Compound & Space group & Method & Remark & Minimum lattice thermal conductivity [W/(m K)] \\
\hline
LaPd₂ZnIn & P4/nmm, tetragonal & ML-r²SCAN & probably metallic, and in good metals electrons carry most of the heat & 0.432 \\